These calculated values have been blurred a little, so none is exact

Compound & Space group & Case & Functional & Remark & Result \\
\hline
monoclinic HfO2 & - & N on O's site next to a vacancy of O & approximate HSE06 & - & binding energy of the neutral pair 3.47 eV \\
c-In2O3 & - & C_O-Zr_In complex & approximate HSE06 & - & equilibrium binding energy at the conduction band's bottom -0.19 eV \\
corundum (Al2O3) & - & Ga_Al-O_i pair & approximate HSE06 & - & energy of the 0/-2 transition above the valence band top 3.48 eV \\
4H-SiC & - & Mg at a site normally held by Si as a nearest neighbour of Sc substituting for Si & approximate HSE06 & - & binding energy of the pair in charge state 0 0.23 eV \\
β-Ga2O3 & - & C_O substitutional defect adjacent to one In atom in place of a host Ga atom & approximate HSE06 & - & transition level for 0/-1 relative to the VBM 3.56 eV \\
HfZrO4 & Pc & F on O's site next to Ti on Hf's site, an ordered alloy & approximate HSE06 & - & +2/+1 level, VBM-referenced 0.98 eV \\
rutile TiO2 & - & nearest-neighbour configuration of Al on the Ti sublattice and a single Ga atom replacing Ti & approximate HSE06 & sensitive to the host's soft mode; the host may rearrange around Al_Ti–Ga_Ti(+1) & defect-pair binding energy for Al_Ti(+1) + Ga_Ti(0) → Al_Ti–Ga_Ti(+1) 0.89 eV \\
InGaZnO4 & P2/m & Ga monovacancy and the W_In substitutional defect on neighbouring sites, an ordered alloy & approximate HSE06 & W_In–v_Ga(0) can rearrange into a lower defect; W_In–v_Ga can rearrange into a lower defect & transition level above valence band (+1/0) 1.1 eV \\